Q: What does ML-r2SCAN meta-GGA give for Ba2GaCo3Sn2Ge2 in P1?
A: The enthalpy of formation is -0.31 eV/atom.